# Properties predicted by machine learning (not first-principles results)

According to ML-r²SCAN, orthorhombic LaAlGa2 (Cmcm, No. 63) has a bulk over shear modulus of 1.49. At the ML-r²SCAN level, tetragonal NbNi9CN (I4mm, No. 107) shows a bulk over shear modulus of 2.78. At the ML-r2SCAN+rVV10 level, triclinic B9H13ClNO2As (P-1, No. 2) shows a bulk over shear modulus of 2.14. According to ML-r²SCAN, Sr3Mg7Ga4 (Immm) has a bulk over shear modulus of 1.55. At the ML-r²SCAN level, ScNb7 (I4/mmm) shows a bulk over shear modulus of 5.74. At the ML-r²SCAN level, orthorhombic Li2CaO2 (Cccm, No. 66) shows a bulk over shear modulus of 1.48. According to ML-r²SCAN, YScO4 (P21/c) has a bulk over shear modulus of 2.27. According to ML-r²SCAN, Ag2SeS (R3m) has a bulk over shear modulus of 6.64. According to ML-r²SCAN, orthorhombic BeZn2S3 (Cmmm, No. 65) has a bulk over shear modulus of 2.00. At the ML-r2SCAN+U level, KV2O4(SeO3) (Pnma) shows a bulk over shear modulus of 1.72. According to ML-r²SCAN, tetragonal Cr8Sn2Sb14PtRh7 (P4/mmm, No. 123) has a bulk over shear modulus of 2.15. According to ML-r2SCAN+rVV10, triclinic C2H8Br3CuClO (P-1, No. 2) has a bulk over shear modulus of 2.19. According to ML-r²SCAN, monoclinic Sr3Au3In8 (C2/m, No. 12) has a bulk over shear modulus of 2.18. According to ML-r²SCAN, Ra2HfO4 (P-1) has a bulk over shear modulus of 2.40. According to ML-r²SCAN, tetragonal BaRh5Sn (P4/mmm, No. 123) has a bulk over shear modulus of 2.54. According to ML-r2SCAN+rVV10, Ni2MnAl (I4/mmm) has a bulk over shear modulus of 2.15. According to ML-r²SCAN, La2Ga3Ge (Pmm2) has a bulk over shear modulus of 1.31. At the ML-r²SCAN level, tetragonal Zr4AlSb (P4/mcc, No. 124) shows a bulk over shear modulus of 1.59. At the ML-r²SCAN level, orthorhombic Sr4LaCu3Ge7 (P2_12_12, No. 18) shows a bulk over shear modulus of 1.57. According to ML-r²SCAN, TiNiPt6 (P4/mmm) has a bulk over shear modulus of 2.48. According to ML-r2SCAN+rVV10, triclinic C6H10N4O (P-1, No. 2) has a bulk over shear modulus of 2.27. According to ML-r²SCAN, trigonal Al2HgSb2PPt15 (P3m1, No. 156) has a bulk over shear modulus of 3.85. According to ML-r²SCAN, LaCoIn4Ga2 (P4/mmm) has a bulk over shear modulus of 2.00. According to ML-r²SCAN, tetragonal NbSc2O2 (I4/mmm, No. 139) has a bulk over shear modulus of 2.00.